Properties predicted by machine learning (not simulated directly)

With ML-r2SCAN, we obtain for RbTh5Te9 in Fdd2 a phonon-limited resistivity at 300 K of 195 μΩ cm. With ML-r2SCAN with HSE06's shift, we obtain for non-crystalline 39.9Ta2O5-36.4TiO2-23.8SiO2 (mol%) (remark: a learned potential made the glass; this method failed a lab check) an estimated Tauc gap of 4.45 eV. Calculations on ZnGa2Pd3S7 in #1 with ML-r2SCAN yield an estimated band gap of 0.62 eV. With ML-r2SCAN, we obtain for Sr2RhAg in P21/m an estimated band gap of 0.00 eV.